Surrogate-model predictions

Compound & Theory & Remark & Work of separation [J/m²] \\
\hline
GaSe (0001) (P6$_3$/mmc) with a Na$_2$O (111) overlayer & surrogate r²SCAN+rVV10 & - & 0.3 \\
Ru$_2$B$_3$ (10$\bar{1}$1) with a HoTe (100) overlayer & surrogate r²SCAN+rVV10 & - & 2.3 \\
Fm-3m VN(100) on Fm-3m BaF2(111) & surrogate r²SCAN+rVV10 & this method failed a lab check: work of separation & 0.6 \\
Au (111) on HfC (110) & surrogate r²SCAN+rVV10 & this method has passed no lab check, and failed one on pairs that react & 3.4 \\